Machine-learning estimates, not calculations

With surrogate r2SCAN+rVV10, we obtain for the Mo(100)/LaSn₃(100) interface a work of separation (WoS) of 3.2 J m-2.
Calculations on the Co₂MnGa(100)/Ac(100) interface with surrogate r2SCAN+rVV10 yield a work of separation (WoS) of 3 J m-2.
Calculations on the BaAgP(0001)/YOF(0001) interface with surrogate r2SCAN+rVV10 yield a work of separation (WoS) of 0.36 J m-2.
With surrogate r2SCAN+rVV10, we obtain for the Pd(111)/LaCuO₃(011̄2) interface a work of separation (WoS) of 2.45 J m-2.
Calculations on the CuPd(110)/N-terminated MoN(112̄0) interface with surrogate r2SCAN+rVV10 (remark: this method has passed no lab check, and failed one on pairs that react) yield an interfacial cleavage energy of 2.01 J m-2.
Calculations on the Ir(111)/MoO₂(010) interface with surrogate r2SCAN+rVV10 (remark: this method has passed no lab check, and failed one on pairs that react) yield an interfacial cleavage energy of 1.83 J m-2.
With surrogate r2SCAN+rVV10, we obtain for Fm-3m CoO(100) on P4/nmm LaSF(001) a work of separation (WoS) of 0.69 J m-2.
With surrogate r2SCAN+rVV10, we obtain for the SrPd₂(100)/CoB(110) interface a work of separation (WoS) of 2.94 J m-2.
With surrogate r2SCAN+rVV10, we obtain for the NbB(010)/YPO₄(110) interface (remark: this method failed a lab check: work of separation) a work of separation (WoS) of 1.59 J m-2.
With surrogate r2SCAN+rVV10, we obtain for the ZrSi₂(001)/Ru(0001) interface a work of separation (WoS) of 4.25 J m-2.
Calculations on I41/amd Sn(100) on Fm-3m Cu(100) with surrogate r2SCAN+rVV10 yield a work of separation (WoS) of 2.06 J m-2.
With surrogate r2SCAN+rVV10, we obtain for the Pt(111)/CoSn₂(101) interface a work of separation (WoS) of 3.1 J m-2.